Estimates from a network trained on simulations for materials that may not exist (not first-principles results):

- B1 H1 P2 Si1 (010) surface (Pca21): ML-PBEsol surface energy 0.3 J/m2
- orthorhombic cesium tetrahydroaluminate (100) surface: ML-r2SCAN surface energy 0.1 J/m2
- Ni4 Sb3 Sc1 Te10 (0001) surface (P63/mmc): ML-r2SCAN+rVV10 surface energy 0.2 J/m2
- Ca2 H1 N2 Sc1 (110) surface (Pnma): ML-r2SCAN surface energy 1.0 J/m2
- Ag1 B1 S2 (321) surface (I-42d): ML-r2SCAN surface energy 0.3 J/m2
- Ga3 Ge1 Pt2 (110) surface (Pn-3m): ML-r2SCAN surface energy 1.1 J/m2
- Co5 Mo6 Si7 (112) surface (C2/m): ML-r2SCAN surface energy 2.4 J/m2
- LiMgAlTe3 (C2221), (100) surface: ML-r2SCAN+rVV10 surface energy 0.5 J/m2